## monoclinic calcium niobium oxide Ca2Nb2O7 (C2/m, monoclinic)
ML-DFT-r2SCAN results
polaron-renormalized hole effective mass: 8.0 m_0

## monoclinic Zn4In2SiSe11 (C2, monoclinic)
ML-DFT-r2SCAN results
polaron-renormalized hole effective mass: 1.41 m_0

## monoclinic RaCaIn4TeSe7 (C2/c, monoclinic)
ML-r2SCAN+rVV10 and r2SCAN results
polaron-renormalized hole effective mass: 1.25 m_0

## rhombohedral BaSrTeS (R3m, rhombohedral)
ML-r2SCAN+rVV10 and r2SCAN results
polaron-renormalized hole effective mass: 1.03 m_0

## AlTeSe (P21/c)
ML-r2SCAN+rVV10 and r2SCAN results
polaron-renormalized hole effective mass: 0.83 m_0

## tetragonal lutetium tungsten oxide Lu2WO6 (P4_2/mnm, tetragonal)
ML-DFT-r2SCAN results
polaron-renormalized hole effective mass: 4.8 m_0

## tetragonal strontium lanthanum selenide SrLa2Se4 (P4_2/mcm, tetragonal)
ML-r2SCAN+rVV10 and r2SCAN results
polaron-renormalized hole effective mass: 1.47 m_0

## monoclinic Sr2BiSbO6 (C2/m, monoclinic)
ML-DFT-r2SCAN results
polaron-renormalized hole effective mass: 2.26 m_0

## monoclinic K5IO6 (C2/m, monoclinic)
ML-DFT-r2SCAN results
polaron-renormalized hole effective mass: 18.0 m_0

## hexagonal HoHS (P-6m2, hexagonal)
ML-DFT-r2SCAN results
polaron-renormalized hole effective mass: 0.303 m_0

## CdZnGe2As4 (I-4)
ML-DFT-r2SCAN results
polaron-renormalized hole effective mass: 0.184 m_0

## orthorhombic BiSCl (Pnma, orthorhombic)
ML-r2SCAN+rVV10 and r2SCAN results
polaron-renormalized hole effective mass: 1.81 m_0

## orthorhombic Zn2InPN4 (Pmn2_1, orthorhombic)
ML-DFT-r2SCAN results
polaron-renormalized hole effective mass: 1.65 m_0

## tetragonal intermetallic CsLiAu2 (I-42d, tetragonal)
ML-DFT-r2SCAN results
polaron-renormalized hole effective mass: 0.87 m_0

## tetragonal AgGa2AsSe2 (I-4m2, tetragonal)
ML-r2SCAN+rVV10 and r2SCAN results
polaron-renormalized hole effective mass: 0.55 m_0

## orthorhombic barium erbium silver sulfide BaErAgS3 (Cmcm, orthorhombic)
ML-r2SCAN+rVV10 and r2SCAN results
polaron-renormalized hole effective mass: 1.00 m_0

## tetragonal tin barium phosphide SnBaP2 (I-42d, tetragonal)
ML-DFT-r2SCAN results
polaron-renormalized hole effective mass: 0.38 m_0

## tetragonal zinc beryllium telluride ZnBe3Te4 (I-42m, tetragonal)
ML-DFT-r2SCAN results
polaron-renormalized hole effective mass: 0.45 m_0

## monoclinic praseodymium tantalum molybdenum nitride Pr7Ta2MoN12 (C2, monoclinic)
ML-DFT-r2SCAN results
polaron-renormalized hole effective mass: 3.69 m_0

## monoclinic Rh4SeSO4 (P2_1/m, monoclinic)
ML-DFT-r2SCAN results
polaron-renormalized hole effective mass: 1.83 m_0

## NaTa3O8 (Ibam)
ML-DFT-r2SCAN results
polaron-renormalized hole effective mass: 4.4 m_0

## rhombohedral magnesium mercury sulfide MgHgS4 (R-3m, rhombohedral)
ML-r2SCAN+rVV10 and r2SCAN results
polaron-renormalized hole effective mass: 0.91 m_0

## tetragonal gallium indium phosphide Ga3InP4 (I-42m, tetragonal)
ML-DFT-r2SCAN results
polaron-renormalized hole effective mass: 0.44 m_0

## tetragonal silver indium aluminum telluride Ag2InAlTe4 (I-4, tetragonal)
ML-r2SCAN+rVV10 and r2SCAN results
polaron-renormalized hole effective mass: 0.319 m_0